ML estimates for possibly hypothetical materials:

When the V_Be defect in orthorhombic Sr2BeSe3 in Pnma is calculated with an ML model of the study of a defect (r²SCAN+rVV10, against HSE06's band edges) (remark: further charges may be stable), the mid-gap defect formation energy in the most favourable chemical-potential limit is 0.0 eV.
When orthorhombic ordered RbI0.2Cl0.8 in Immm is calculated with ML-r²SCAN+rVV10, the effective mass of electrons is 0.4 m_e.
We ran ML-HSE06+SOC on the CdMgSe (75% Cd)–CdSSe (43.75% Se) heterointerface, (110) orientation, at the in-plane lattice constant of GaAs (remark: this method failed a lab check) and found that its hole barrier from Cd0.75Mg0.25Se into CdS0.5625Se0.4375 is 0.2 eV.
When monoclinic RuOsP4 in P2/m is calculated with ML-r2SCAN meta-GGA, the effective mass (holes) is 0.5 m_e.
When Zr-Si-O-N glass (cation ratio Zr:Si = 78:22, N/(N+O) = 0.16) is calculated with ML-r²SCAN+rVV10 (remark: a learned potential made the glass), the mass density (ρ) is 4.9 g/cm³.
We ran ML-r²SCAN with HSE06 band edges on TiB on 4H-SiC(000-1) (remark: this method failed a lab check) and found that its Schottky barrier Φn is 0.9 eV.
We ran ML-r2SCAN meta-GGA on a (111)-oriented surface of spinel Ti2SiN4 and found that its WF is 4.0 eV.
We ran ML-r²SCAN, quasi-harmonic to first order on monoclinic LiCuSiS3 in Cc and found that its mean linear thermal expansion coefficient at 300 K from r2SCAN is 13 10⁻⁶/K.
We ran ML-PBEsol+SOC on MnAl5Sn3Pt3Rh in P4/mmm and found that its resistivity ρ at 300 K is 21 μΩ cm.
We ran ML-r²SCAN+rVV10 on a-Si0.69Ge0.31O1.48N0.35 (remark: a learned potential made the glass) and found that its mass density (ρ) is 2.9 g/cm³.
When tetragonal Zn4OF6 in P42/nmc is calculated with ML-r2SCAN meta-GGA, the predicted Eg is 3.4 eV.
We ran ML-r²SCAN with HSE06's shift on a-B0.5Al0.32Mg0.18O0.87N0.36 (remark: a learned potential made the glass; this method failed a lab check) and found that its predicted Tauc-plot optical bandgap is 5.3 eV.
We ran ML-r²SCAN+rVV10 on amorphous Hf57Y43 oxynitride with 5% N (remark: a learned potential made the glass) and found that its formation energy per atom is -3.7 eV/atom.
We ran ML-HSE06 hybrid DFT on monoclinic HgZn2Te3 in Cc and found that its ε∞ is 8.
We ran ML-DFT (PBEsol) on tetragonal TbTiNbO6 in I4 (remark: 4f levels left out) and found that its predicted Eg is 3.3 eV.
When a-Si7Sb35S58 (at.%) is calculated with ML-r²SCAN+D3 (remark: a learned potential made the glass), the predicted bandgap energy with band tails omitted is 1.9 eV.
When the La (0001) (P63/mmc)/NiS (02-21) (R3m) interface is calculated with ML-r²SCAN+rVV10 (remark: this method failed a lab check), the work of interfacial separation is 3.6 J/m2.
We ran ML-r²SCAN+U on monoclinic LiCo2O4 in P2/m and found that its effective mass of electrons is 5 m_e.
We ran ML-r2SCAN meta-GGA on amorphous Co60Si40 oxide (remark: a learned potential made the glass) and found that its DC dielectric constant is 8.
When tetragonal KGa4O2N3 in P-4m2 is calculated with ML-r²SCAN+rVV10, the predicted Eg is 2.0 eV.
We ran ML-HSE06+SOC on the SiGe (59.375% Ge)–SiGe (84.375% Ge) heterointerface, (001) orientation, at the in-plane lattice constant of Si0.75Ge0.25 (remark: this method failed a lab check) and found that its hole barrier from Si0.40625Ge0.59375 into Si0.15625Ge0.84375 is -0.3 eV.
When a-(PbO)0.474(GeO2)0.474(Al2O3)0.053 is calculated with ML-r²SCAN+rVV10 (remark: a learned potential made the glass), the mass density (ρ) is 6.2 g/cm³.
We ran ML-r²SCAN+rVV10 with HSE06 band edges on Ba2In2O5 (100) (Ima2) covered by GaP (100) (F-43m) and found that its hole barrier from GaP into Ba2In2O5 is 0.6 eV.
When largely disordered IrLu/a-HfO2 is calculated with ML-r2SCAN meta-GGA (remark: a learned potential made the glass; this method failed a lab check), the effective gate work function φm,eff is 3.6 eV.
When cubic SrGa2O4 in Fd-3m is calculated with ML-HSE06 hybrid DFT, the ε∞ is 3.5.
When the (001) surface of TcBAl in I4mm is calculated with ML-r2SCAN meta-GGA, the WF is 3.6 eV.
We ran ML-HSE06 hybrid DFT on monoclinic Ba2InV3O11 in P21/c (remark: without LO-TO splitting) and found that its maximum zone-center phonon frequency (no LO-TO splitting) is 983 cm^-1.
We ran ML-HSE06+SOC on the InAlAs (75% In)–InAsP (50% P) heterointerface, (001) orientation, at the in-plane lattice constant of InP (remark: this method failed a lab check) and found that its hole barrier from In0.75Al0.25As into InAs0.5P0.5 is 0.1 eV.
When AgSbO3/CaSnO3 on SrTiO3(001) is calculated with an ML model of a dielectric-dependent hybrid+SOC (remark: this method failed a lab check), the hole barrier from AgSbO3 into CaSnO3 is 1.4 eV.
We ran ML-r²SCAN+rVV10 on the Sr-terminated SrMoO3 (001)–Ag (111) interface (remark: this method failed a lab check) and found that its work of separation (WoS) is 1.1 J/m2.
When tetragonal CsBaSb in P4/nmm is calculated with ML-r²SCAN+rVV10, the effective mass (holes) is 1.2 m_e.
When the In (001) (I4/mmm)/La2Pd2O5 (100) (P42/m) interface is calculated with ML-r²SCAN+rVV10 (remark: this method failed a lab check), the work of interfacial separation is 1.1 J/m2.